ML-HSE06 hybrid DFT gives monoclinic TiIBr in P2₁ an estimated minimum vertical gap between the valence and conduction bands of 2.46 eV.
ML-HSE06 hybrid DFT predicts that trigonal Ba₄Sn₂Ge₃Se₉ in P-3 has an estimated minimum vertical gap between the valence and conduction bands of 1.74 eV.
ML-r2SCAN+rVV10 gives orthorhombic Fr₄Cs₈Sr₃P₆ in Pca2₁ an estimated minimum vertical gap between the valence and conduction bands of 0.89 eV.
ML-HSE06 hybrid DFT predicts that monoclinic WO(CrO₄) in C2/c has an estimated minimum vertical gap between the valence and conduction bands of 1.76 eV.
ML-r2SCAN meta-GGA predicts that PbRuO4 in C2/c has an estimated minimum vertical gap between the valence and conduction bands of 0.53 eV.
ML-r2SCAN meta-GGA predicts that tetragonal CeTh₃S₈ in I4/mmm has an estimated minimum vertical gap between the valence and conduction bands of 1.09 eV.
ML-HSE06 hybrid DFT gives orthorhombic C₁₈H₁₇N₃S₂ in Pca2₁ an estimated minimum vertical gap between the valence and conduction bands of 3.41 eV.
ML-r2SCAN+rVV10 predicts that orthorhombic BaAu₂SiS₄ in I222 has an estimated minimum vertical gap between the valence and conduction bands of 1.46 eV.
ML-r2SCAN+rVV10 predicts that rhombohedral GaCl₃ in R-3 has an estimated minimum vertical gap between the valence and conduction bands of 4.41 eV.
ML-HSE06 hybrid DFT predicts that tetragonal HfTi₂GeO₈ in I-42m has an estimated minimum vertical gap between the valence and conduction bands of 4.39 eV.
ML-HSE06 hybrid DFT gives monoclinic RbYGeS₄ in P2₁/m an estimated minimum vertical gap between the valence and conduction bands of 3.36 eV.
ML-HSE06 hybrid DFT gives tetragonal RbLiAl₂S₄ in P4/nbm an estimated minimum vertical gap between the valence and conduction bands of 4.58 eV.
ML-r2SCAN meta-GGA gives monoclinic HfTiPd₂Bi₂ in Pm an estimated minimum vertical gap between the valence and conduction bands of 0.52 eV.
ML-r2SCAN+rVV10 gives C6H3SN2O5 in P21 an estimated minimum vertical gap between the valence and conduction bands of 1.58 eV.
ML-r2SCAN+rVV10 predicts that monoclinic Tl₂(O₂)F₆ in P2₁ has an estimated minimum vertical gap between the valence and conduction bands of 1.62 eV.
ML-HSE06 hybrid DFT predicts that AgZn2AlTe4 in I-42m has an estimated minimum vertical gap between the valence and conduction bands of 2.07 eV.